Within ML-r2SCAN+rVV10, Si₂B₃O₆N(011̄2) in R32, #155 is found to have an ionization potential of 6.8 eV. Within ML-HSE06, BaCaZnP₂(100) in Cmc2₁, #36 (from the bulk band edges) is found to have an ionization potential of 3.8 eV. Within ML-r2SCAN+rVV10, the (101) surface of K3ReO4 in I-42m is found to have an ionization potential of 2.3 eV. Li₂Cu₂O₃ in C2/c, #15 was studied in ML-r2SCAN, where its formation energy equals -1.3 eV atom⁻¹. a CoSn₂(110)/HfCu(111) [Pm3̄m] stack was studied in ML-r2SCAN+rVV10 (remark: this method failed a lab check), where its work of separation (WoS) equals 3.3 J/m^2. Na₄Pd₃O₆ in P31c, #159 was studied in ML-HSE06, where its estimated band-gap energy equals 2.2 eV. Ra₄PbF₁₀ in I4/m, #87 was studied in ML-r2SCAN, where its high-frequency relative permittivity equals 2.5. In₄As₃P(001) in I4̄2m, #121 was studied in ML-r2SCAN+rVV10, where its specific surface energy equals 0.9 J/m^2.